# Estimates from a network trained on simulations for materials that may not exist

| Compound | Method | Interface energy [J/m²] |
|---|---|---|
| PtSi/GaN(10$\bar{1}$0) Schottky junction | ML-r²SCAN | 1.01 |
| Be/AlGaSb$_{2}$(001) Schottky junction | ML-r²SCAN | 1.53 |
| NbCr2 on Ge(110) | ML-r²SCAN | 0.65 |
| Sc$_{3}$CoC$_{4}$/diamond(111) Schottky junction | ML-r²SCAN | 2.61 |
| RhSn$_{2}$/InAlP$_{2}$(110) Schottky junction | ML-r²SCAN | 0.84 |
| TiSi$_{2}$/GaN(0001) Schottky junction | ML-r²SCAN | 0.84 |
| Yb3Ge5 on AlGaN2(0001) | ML-r²SCAN | 1.36 |
| ZrZn/AlN(000$\bar{1}$) Schottky junction | ML-r²SCAN | 1.86 |
| PdSi/GaN(000$\bar{1}$) Schottky junction | ML-r²SCAN | 1.17 |
| YPt$_{2}$/3C-SiC(001) Schottky junction | ML-r²SCAN | 1.11 |
| Ti$_{4}$P$_{3}$/AlGaAs$_{2}$(110) Schottky junction | ML-r²SCAN | 1.06 |
| Ho/c-BN(001) Schottky junction | ML-r²SCAN | 0.82 |
| Ta$_{2}$AlC/CdS(0001) Schottky junction | ML-r²SCAN | -0.45 |
| Ni$_{2}$Si/ZnO(10$\bar{1}$0) Schottky junction | ML-r²SCAN | 1.23 |
| ScRh/In$_{2}$AsP(001) Schottky junction | ML-r²SCAN | 0.21 |
| AuGa$_{2}$/SiGe(110) Schottky junction | ML-r²SCAN | 0.76 |
| Ca$_{2}$In/SiGe(110) Schottky junction | ML-r²SCAN | -0.07 |
| TaGe$_{2}$/c-BN(110) Schottky junction | ML-r²SCAN | 3.79 |
| HfNi2Si2 on diamond(001) | ML-r²SCAN | 3.89 |
| Nb$_{3}$Au$_{2}$/O-terminated diamond(111) Schottky junction | ML-r²SCAN | -4.87 |
| IrGe/AlGaAs$_{2}$(110) Schottky junction | ML-r²SCAN | 0.88 |
| LaS on CdZnTe2(001) | ML-r²SCAN | -0.15 |
| RhGe/BAs(001) Schottky junction | ML-r²SCAN | 0.88 |
| Zr2Pd on c-BN(001) | ML-r²SCAN | 2.42 |